# ML estimates for real and hypothetical materials

ML-HSE06 predicts that PuAl₃ (Pm3̄m) has an estimated E_g of 0.00 eV.
ML-HSE06 predicts that Pt3Ag4 (C2/m) has an estimated E_g of 0.00 eV.
ML-GW (G₀W₀@r²SCAN) predicts that Sr₂Mg₄Ti₃PdPt₂O₁₈ (P2₁) has an estimated E_g of 3.08 eV.
ML-HSE06 predicts that Er₂Cu₂O₅ (Pna2₁) (remark: 4f levels left out) has an estimated E_g of 3.64 eV.
ML-HSE06 gives CaBi₆V₄O₂₀ (P1̄) an estimated E_g of 4.06 eV.
ML-HSE06 gives La₂MgO₄ (Pbcm) an estimated E_g of 4.55 eV.
ML-HSE06 gives In₂GeSe₂ (R3m) an estimated E_g of 0.91 eV.
ML-HSE06+D3 gives Cs₅P₅Se₁₂ (P4̄) an estimated E_g of 2.52 eV.
ML-HSE06 predicts that BaCo(PO₄)₂ (R3̄) has an estimated E_g of 2.54 eV.
ML-HSE06 predicts that CaSc₄O₆ (Cmcm) has an estimated E_g of 0.00 eV.
ML-HSE06 gives Ge₂Te₃OsO₁₅ (P2/c) an estimated E_g of 1.64 eV.
ML-HSE06 predicts that CsEuLuBi₂O₆ (C2/c) has an estimated E_g of 0.77 eV.
ML-HSE06 gives C₂₀H₃₄N₄O₁₈U₂ (P1̄) an estimated E_g of 3.83 eV.
ML-HSE06 predicts that NaSc₃O₅ (C2/m) has an estimated E_g of 5.19 eV.
ML-HSE06 predicts that Ba₇Ga₄Sb₉ (Immm) has an estimated E_g of 0.00 eV.
ML-HSE06 predicts that Nb5VMo6 (Immm) has an estimated E_g of 0.00 eV.
ML-HSE06 predicts that Li₃Hg₄VS₈ (P4̄) has an estimated E_g of 1.70 eV.
ML-HSE06 predicts that C₁₅H₁₃ClNO₂PSe (P1̄) has an estimated E_g of 3.84 eV.
ML-HSE06 predicts that NdYSc₂O₆ (P2₁/m) (remark: 4f levels left out) has an estimated E_g of 5.82 eV.
ML-G0W0 with spin-orbit coupling predicts that Cd₃CuSe₄ (P4/mmm) has an estimated E_g of 0.35 eV.
ML-HSE06 gives InGe4S (R-3m) an estimated E_g of 0.63 eV.
ML-DD-r²SCANH with spin-orbit coupling gives LiSrLaS₃ (P2/c) an estimated E_g of 3.53 eV.
ML-HSE06 predicts that Mg₁₄Sc₃In₂Pd (Amm2) has an estimated E_g of 0.00 eV.
ML-HSE06 gives TiB₂O₅ (Cccm) an estimated E_g of 4.30 eV.
ML-HSE06 gives CuMgOF₂ (Cc) an estimated E_g of 3.83 eV.
ML-HSE06 gives Ca₂PbTiSi₂O₁₀ (P1̄) an estimated E_g of 3.91 eV.
ML-HSE06 gives AuDyS (Pmn2₁) (remark: 4f levels left out) an estimated E_g of 0.00 eV.
ML-HSE06 predicts that CdAl₃Sb₅ (I4₁/a) has an estimated E_g of 1.15 eV.
ML-HSE06 gives CsTl₂SbSe₄ (I4̄) an estimated E_g of 1.90 eV.
ML-G0W0 with spin-orbit coupling predicts that Cs2(NH3)Se (P21/c) has an estimated E_g of 4.79 eV.
ML-HSE06 gives SbMoPtO6 (P-31m) an estimated E_g of 1.16 eV.
ML-HSE06 gives KRhPbH₆ (P312) an estimated E_g of 2.60 eV.